ML-DFT-HSE06 predicts that a sulfur atom occupying a selenium lattice site in barium hexaselenohypodiphosphate (P21/c) (remark: further charges may be stable) has a transition level above valence band (+1/0) of 0.1 eV.
ML-r2SCAN+rVV10 with HSE06 band edges predicts that monolayer α-In2Se3 (octahedral In down) on Os(0001) (remark: this method failed a lab check) has an electron barrier of -0.2 eV.